The numbers that follow are not calculations or measurements: all are machine-learned estimates of what the specified method would give. Some random noise has been added.

Here the cluster binding energy (isolated neutral vacancy and dopants minus the neutral cluster) for a monovacancy with two Zn and one Sn substituted in its first shell in diamond-cubic Ge (Fd-3m, #227) is given by surrogate hybrid DFT (HSE06) as 2.68 eV.
This section concerns a pair made of bromine on the sulfur site and chromium on the zinc site in cubic zinc sulfide, whose Eb (isolated defects minus complex) for neutral pair from neutral constituents in surrogate hybrid DFT (HSE06) is 0.5 eV.
Our surrogate DFT (r2SCAN) estimate of the bulk-to-interface segregation energy for Se substituting for Si at an interface site in the potassium (bcc)/SiGe(110) stack (remark: an idealized interface) is about -3.3 eV.
Next is silicon incorporated on the arsenic sublattice next to a palladium interstitial in CuAu-I ordered In0.5Ga0.5As (P-4m2, ordered alloy phase), where surrogate hybrid DFT (HSE06) puts the binding energy (positive if they attract) (between neutral defects) at 0.9 eV.
